Estimates, from a fitted model

Columns: ML-estimated bandgap [electronvolts]; ML-estimated shear modulus [gigapascals]
Zn2InAgSe4: 1.42 20.6
SiC6As2H18Cl4 (P21/c, No. 14): 4.82 4.46
KIn0.94Al0.06Sn2S6: 2.28 14.3
SnH5CCl2.32Br0.68N2: 3.18 6.0
K0.2Rb1.8ZrCl6: 4.48 8.0
K6Cl4O (R-3c, No. 167): 4.15 10.5
Gd1.6Tb0.4O3: 5.23 61
AuBi2S4Cl: 1.18 17.7
Sr3LiCa12SbTe17: 2.32 22.9
ErV2BiS8 (I41/amd, No. 141): 1.05 20.4
Ni2H3NO6 (P-62m, No. 189): 3.26 27.0
Pb0.92Sr0.08S: 0.77 28.9
MgCr1.63Rh0.37O4: 2.43 75
GaTeAuO6 (P42nm, No. 102): 2.52 82
BaNd2HgS5: 2.24 28.8
Se0.85Pt0.15: 1.14 18.5
Ba0.99Sr0.01LiF3: 10.13 45.4
Na4Ba2TaFe2O9: 2.25 34.8
Cd0.2In0.9Sb0.8Te0.1: 0.28 19.3
BaCdSiSe4: 3.03 16.6
SbH12C6Se2F3: 3.29 4.83
Zr2SeN2: 2.52 79
Bi4Te4Cl3Br: 0.67 11.4
Ba2LiSbS5: 2.41 19.3
PdS1.6O0.4: 1.07 20.9
Rb3Ag4S4: 1.99 14.3
In0.3Sb1.7Se3 (Pnma, No. 62): 1.05 15.0
YbP2LaO8: 4.39 59
LiLaPt0.95Ge0.05O4: 2.39 50.0
SrGeN2: 3.36 50.0
SrH6PtO6: 2.92 23.1
AgBi0.98Sb0.02P2S6: 1.69 17.7